Surrogate-model predictions

We ran ML-predicted r²SCAN+rVV10 on FeRh(100) on top of CuInO$_{2}$(11$\bar{2}$0) (remark: this method failed a lab check: work of separation) and found that its work of separation per unit area is 2.45 J/m2. When the Sc(0001)–W$_{2}$B(101) interface is calculated with ML-predicted r²SCAN+rVV10 (remark: this method has passed no lab check, and failed one on pairs that react), the interface separation energy is 4.54 J/m2. We ran ML-predicted r²SCAN+rVV10 on Mg(0001) on top of ScNi$_{2}$(111) and found that its work of separation per unit area is 2.7 J/m2. When P6222 NbSi2(10-10) on Pm-3m PaIr3(110) is calculated with ML-predicted r²SCAN+rVV10, the work of separation per unit area is 4.94 J/m2. When YPo(100) on top of BaH$_{2}$(011) is calculated with ML-predicted r²SCAN+rVV10 (remark: this method failed a lab check: work of separation), the work of separation per unit area is 0.8 J/m2. When CdP$_{2}$(100) on top of Ta$_{3}$I$_{7}$(001) is calculated with ML-predicted r²SCAN+rVV10, the work of separation per unit area is 0.29 J/m2. We ran ML-predicted r²SCAN+rVV10 on Pm-3m ScPd3(100) on C2/m NbAs2(20-1) and found that its work of separation per unit area is 2.84 J/m2. When the CuPd(110)–BeO(11$\bar{2}$0) interface is calculated with ML-predicted r²SCAN+rVV10 (remark: this method failed a lab check: a work of adhesion's change between two substrates), the interface separation energy is 0.88 J/m2.